Crystal & System & Method & Remark & Result \\
\hline
Pd & germanium dissolved at low concentration & ML-r2SCAN meta-GGA & - & impurity solution energy relative to its pure element -1.45 eV \\
melt-quenched amorphous Ni$_{37}$B$_{44}$Zr$_{19}$ & - & ML-r2SCAN meta-GGA & a learned potential made the glass & mass density 6.96 g cm⁻³ \\
melt-quenched amorphous Si$_{25}$C$_{60}$N$_{15}$ (2.683 g/cm3) & - & ML-r²SCAN+rVV10 & a learned potential made the glass & formation energy relative to the pure elements 0.16 eV/atom \\
amorphous Mg41Se35Sc24 oxide & - & an ML model of a learned potential & - & mass density 3.65 g cm⁻³ \\